ML-r2SCAN meta-GGA gives Cu3MgScSe4 in P-43m, No. 215 a hole effective mass mh* of 1.27 m_0.
ML-r2SCAN meta-GGA gives a dilute Si impurity in Rh an impurity solution energy relative to its pure element of -1.57 eV.
ML-r2SCAN meta-GGA predicts that NbSb2 in C2/m, No. 12 (remark: without LO-TO splitting) has a highest-frequency Γ mode without LO–TO splitting of 246 cm⁻¹.
ML-r2SCAN meta-GGA gives Ba12Ni6Sn in Im-3 a predicted VBM–CBM gap of 0.00 eV.
ML-r2SCAN, quasi-harmonic to first order predicts that Ba5Sb4 in I4/m, No. 87 has an αV/3 at room temperature (r2SCAN) of 16.3 ×10⁻⁶ K⁻¹.
ML-r2SCAN+rVV10 with HSE06 band edges predicts that ML h-BN on a ZrSiS electrode (remark: this method failed a lab check) has an n-type SBH of 3.70 eV.
ML-r2SCANh gives ordered Li2Hf0.5Ti0.5ZnNi2O6 in P-1, No. 2 a heat of formation of -2.16 eV atom⁻¹.
ML-r2SCAN meta-GGA predicts that Lu3Si5 on 3C-SiC(110) has an interface energy per unit area of 1.78 J/m^2.
ML-r2SCAN+rVV10 predicts that Sr(001) in contact with FeB-structured TiSi(110) (remark: this method failed a lab check) has a work of separation of 1.43 J/m^2.
ML-r2SCAN meta-GGA gives the (110) face of Ni2Rh4CuAu in P4/mmm, No. 123 an electron work function of 4.94 eV.
ML-r2SCAN+rVV10 with HSE06 band edges predicts that ML MoSSe (Se side down) on an Ir(111) electrode (remark: this method failed a lab check) has an n-type SBH of 1.02 eV.
ML-HSE06 hybrid DFT predicts that BiGaS3 in P61 has a heat of formation of -0.56 eV atom⁻¹.
an ML model of a dielectric-dependent hybrid+SOC predicts that the interface of Sr0.5Ba0.5ZrO3 with LaGaO3 grown on BiInO3(001) (remark: this method failed a lab check) has a CBO (LaGaO3 − Ba0.5Sr0.5ZrO3) of 0.01 eV.
ML-HSE06 hybrid DFT predicts that PbRu3O7 in Cm, No. 8 (remark: without LO-TO splitting) has a highest-frequency Γ mode without LO–TO splitting of 727 cm⁻¹.
ML-r2SCAN+rVV10 predicts that C7H8N2O8 in P-1, No. 2 has a heat of formation of -0.60 eV atom⁻¹.
ML-r2SCAN meta-GGA predicts that C8H12BrNO3 in P1, No. 1 has an electronic contribution to the dielectric constant from r2SCAN of 2.63.
ML-r2SCAN meta-GGA predicts that the (10-1) face of Sr2Ca8Mg in C2/m, No. 12 has an electron work function of 2.76 eV.
ML-r2SCAN meta-GGA gives amorphous Al66B34 oxynitride with 7% N (remark: a learned potential made the glass) an εs of 7.00.
ML-r2SCAN meta-GGA predicts that ScHfCuRh in F-43m, No. 216 has a heat of formation of -0.58 eV atom⁻¹.
ML-r2SCAN meta-GGA gives TiCr4O8 in C2/m, No. 12 a predicted VBM–CBM gap of 1.20 eV.
ML-r2SCAN with HSE06 band edges gives Si_O in Y2Mo3O12 in Pba2, No. 32 (remark: further charges may be stable) a (+1/0) CTL above the VBM of 3.77 eV.
ML-r2SCAN meta-GGA gives In2Al in I4/mmm a plasma energy of 9.80 eV.
ML-r2SCAN+rVV10 with HSE06 band edges predicts that RuAl(110) on YPO4(100) (zircon structure) has an n-type SBH of 3.57 eV.
ML-r2SCAN+rVV10 predicts that Sr3Eu12Sb8O4 in I4/mmm (remark: without LO-TO splitting) has a highest-frequency Γ mode without LO–TO splitting of 342 cm⁻¹.